Estimated by a model fitted to DFT

When Pm-3m MgPd (100)/Pm-3m NdHg (110) is calculated with ML-r2SCAN+rVV10, the ideal work of separation is 2.56 J m⁻².